Rough figures, taken from calculations and perturbed at random

zinc-blende CdTe, nearest-neighbour configuration of I at a site normally held by Te and the Cd vacancy / approximate HSE06 / Fermi-level-dependent binding energy at mid-gap: 0.95 eV
monoclinic HfO2, Ba on Hf's site next to W on Hf's site / approximate HSE06 / energy of the -1/-2 transition below the conduction band bottom: 2.03 eV
anatase TiO2 (I41/amd), Nb at a site normally held by Ti adjacent to one F atom in place of a host O atom / approximate HSE06 / binding energy (positive if they attract) (between neutral defects): 0.32 eV
α-quartz SiO2, substitutional Al on the Si site and the Zr-on-Si substitution on neighbouring sites / approximate HSE06 (remark: the host may rearrange around Al_Si–Zr_Si(+1)) / fixed-charge binding energy (q = +1): 0.26 eV
BeO (P63mc), titanium migration by the vacancy mechanism, wurtzite, on Be's site, paired with a vacancy of Be, charge 0 / approximate r2SCAN / migration enthalpy (within the (0 0 1) plane): 2.6 eV
HfZrO4 (Pc), Al on Hf's site next to N on O's site, an ordered alloy / approximate HSE06 / binding energy at E_F = mid-gap: -0.2 eV
crystalline InGaZnO4, with Ga and Zn ordered in rows, complex of a hafnium atom occupying an indium site and magnesium replacing a zinc atom / approximate HSE06 / energy gain upon Hf_In(+1) + Mg_Zn(0) → Hf_In–Mg_Zn(+1): -0.14 eV
diamond-cubic Ge (Fd-3m), C occupying one Ge site immediately neighbouring the N-on-Ge substitution / approximate HSE06 / thermodynamic charge transition level (-1/-2) from the valence band: 0.37 eV